Estimates, from a fitted model

Columns: ML-estimated fundamental gap [electronvolts]; ML-estimated Debye temperature Θ_D [K]; ML-estimated atomic volume [Å³]; ML-estimated thermal conductivity [W/mK]
Ba3MnMo3H6O16, 2.5 290 12.9 1.51
CoCa2O2F2, 3.6 480 12.6 3.59
K2LiTb0.06Pb2.94S3O9F9, 5.3 240 14.3 0.73
Ta0.25V0.75O2F, 2.7 300 14.2 2.21
Fe1.85Er0.15O3, 2.1 550 10.4 6.6
Al2NiTe4, 0.9 190 28 2.56
CuSr3SbN20, 2.8 290 15.0 1.97
In0.75Ga2.25PS7, 3.1 260 23 1.43
LiLuI4O12, 4.4 240 14.8 1.10
Eu2Zr2Se2O5, 1.8 340 16.5 3.17
CsSNO, 3.8 150 24 0.88
SnTe0.91S0.09, 0.26 200 31 1.58
SbBiO3, 2.8 240 16.4 1.39
TmCu3Te2.7Se0.3, 0.34 210 23 1.01
V3Ca3N7, 1.1 530 12.7 6.1
CaGeK2Se4, 2.7 200 28 1.00
TiP2O6H2 (P-3m1, no. 164), 3.8 380 12.1 3.89
Cl2Cu0.75Mn0.25O2Sr2, 2.0 300 17.7 2.91
NaBSe2, 2.8 190 23 2.26
P4C6O, 2.1 320 16.2 13.4
BiCoV2O8, 1.5 360 12.4 1.73
Al0.289Bi0.051Ga1.52In0.14O3, 4.7 530 10.8 4.69
MoSe1.69S0.01Te0.32, 1.4 240 21 14.4
Al0.85Ga0.15As0.27Sb0.73, 1.5 310 27 9.1
Mn0.57Zn0.43SiN2, 3.7 700 10.7 10.1
ErScO3, 5.9 510 12.2 2.78
Eu2SiSe4, 1.9 200 28 1.11
SrIn1.2Ga0.8O4, 3.7 410 13.3 3.47
TbOI0.56Br0.44, 4.6 210 23 2.47
Bi2Se2.82O0.18, 0.43 170 28 0.77
BeF0.06Cl1.94, 8.1 240 22 2.64
Ge0.65SeSn0.35, 1.0 200 24 0.90